ML-DFT-HSE06 predicts that LaZrO2N (space group P21/c) has a predicted band gap of 3.12 eV.

ML-DFT-HSE06 gives BaClBr (space group Pnma) a predicted band gap of 5.90 eV.

ML-DFT-HSE06 gives Sr4SeS3 (space group Pmmn) a predicted band gap of 3.33 eV.

ML-DFT-HSE06 predicts that Sr2Cr4GaBiSe6S5 (space group P-1) has a predicted band gap of 1.81 eV.

ML-DD-RSH-CAM with spin-orbit coupling predicts that C14H10O6S (space group P21) has a predicted band gap of 5.69 eV.

ML-DFT-HSE06 gives ordered CdTe₀.₅Se₀.₅ (space group I-42d) a predicted band gap of 1.46 eV.

ML-DFT-HSE06 gives NaMnScTeSe₂ (space group Imm2) a predicted band gap of 1.82 eV.

ML-DFT-HSE06 gives C10H6N2O4 (space group P-1) a predicted band gap of 2.84 eV.

ML-DFT-HSE06 gives Cs₄Pb₃F₁₀ (space group I4/mmm) a predicted band gap of 4.00 eV.

ML-DFT-HSE06 gives Dy2Pt2O7 (space group P-1) (remark: 4f levels left out) a predicted band gap of 2.84 eV.

ML-DFT-HSE06 gives RbCeF₅ (space group C2/c) a predicted band gap of 4.99 eV.

ML-DFT-HSE06 gives GaCu₅₀C₂ (space group P222) a predicted band gap of 0.00 eV.